Machine-learning estimates for known or invented materials (not first-principles results).

| Formula | Symmetry | Method | G-modulus [GPa] |
|---|---|---|---|
| CaLa2Ta2N6 | I4/mmm, tetragonal | ML-r²SCAN | 78 |
| Zr2Au3Mg2 | F-43m, cubic | ML-r²SCAN | 34.9 |
| Ca2Rh3PdGe4 | P-4m2 | ML-r²SCAN | 29.3 |
| Rh2GeSi | Pmn2_1, orthorhombic | ML-r²SCAN | 81 |
| Li4Ta4CdTe5Pt | I-4m2 | ML-PBEsol | 29.0 |
| BaSb2B2O7 | R32 | ML-r2SCAN+rVV10 | 37.2 |
| LaAgTiO4 | P4/nmm, tetragonal | ML-r²SCAN | 41.7 |
| GaCu2Cd5 | Immm | ML-r²SCAN | 22.2 |